Machine-learning estimates, not calculations

According to estimated hybrid DFT (HSE06), a pair made of Ga incorporated on the O sublattice and a F interstitial (Ga_O–F_i) in baddeleyite (zirconium dioxide) has a binding energy (positive if they attract) (Ga_O(+5) + F_i(-1) → Ga_O–F_i(+4)) of 1.95 eV.
At the ML-estimated hybrid DFT (HSE06) level, a pair made of Hf incorporated on the Al sublattice and Re incorporated on the La sublattice (HfAl–ReLa) in rhombohedral LAO shows a binding energy (positive if they attract) (Hf_Al(+1) + Re_La(-1) → Hf_Al–Re_La(0)) of 0.57 eV.
According to ML-predicted hybrid DFT (HSE06), a pair made of a missing Si atom and a Mn interstitial (v_Si–Mn_i) in 4H-silicon carbide [P63mc] has a binding energy (positive if they attract) (v_Si(0) + Mn_i(+1) → v_Si–Mn_i(+1)) of 4.3 eV.
According to ML-estimated hybrid DFT (HSE06), Mg on Si's site next to interstitial N in beta-Si3N4 [P63/m] has a binding energy (positive if they attract) (Mg_Si(-1) + N_i(+1) → Mg_Si–N_i(0)) of 2.26 eV.
At the ML-predicted hybrid DFT (HSE06) level, a vacancy of O next to interstitial Cl in anatase TiO2 [I41/amd] shows a binding energy (positive if they attract) (v_O(+2) + Cl_i(+1) → v_O–Cl_i(+3)) of 0.21 eV.
According to ML-predicted hybrid DFT (HSE06), a pair made of substitutional In and a N interstitial (In_Si–N_i) in c-silicon has a binding energy (positive if they attract) (Fermi level at mid-gap) of 1.02 eV.
According to surrogate hybrid DFT (HSE06), Al on C's site next to Zn on C's site in C [Fd-3m] has a binding energy (positive if they attract) (Al_C(+1) + Zn_C(+1) → Al_C–Zn_C(+2)) of 3.97 eV.
At the ML-hybrid DFT (HSE06) level, a pair made of Se incorporated on the N sublattice and a Co interstitial (Se_N–Co_i) in wurtzite aluminum nitride [P63mc] shows a binding energy (positive if they attract) (Fermi level at the conduction band's bottom) of 0.88 eV.